Machine-learning estimates, not calculations

crystal & case & method & remark & result \\
\hline
α-Al2O3 & C on Al's site next to Te on O's site & ML-estimated HSE06 & shallow levels aren't counted & transition level above valence band (-3/-4) 7.22 eV \\
monoclinic HfO2 & Cd at a site normally held by Hf in the first coordination shell of Mg on the Hf sublattice & surrogate HSE06 & shallow levels aren't counted & transition level for -2/-4 relative to the VBM 2.06 eV \\